# Estimates from a network trained on simulations for real and hypothetical materials (not calculations)

Within ML-r2SCAN+rVV10, glassy In20As9Se45Te26 (remark: a learned potential made the glass) is found to have a density ρ of 5.33 g cm⁻³.